Machine-learning estimates, not calculations

Q: What does surrogate r²SCAN+rVV10 give for the tugarinovite-structured WO$_2$(100)/Al(111) interface (remark: this method has passed no lab check, and failed one on pairs that react)?
A: The interfacial cleavage energy is 1.7 J/m2.

Q: What does surrogate r²SCAN+rVV10 give for a film of ZrB$_2$(10$\bar{1}$1) on Ru(0001)?
A: The work of separation (WoS) is 4.78 J/m2.

Task: estimate the surrogate r²SCAN+rVV10 result for a film of VB(111) on FeSn(20$\bar{2}$1).
Answer: work of separation (WoS) 3.17 J/m2

Q: What does surrogate r²SCAN+rVV10 give for a film of Nb$_5$B$_6$(010) on Na$_4$OI$_2$(001) (remark: this method failed a lab check: work of separation)?
A: The work of separation (WoS) is 0.68 J/m2.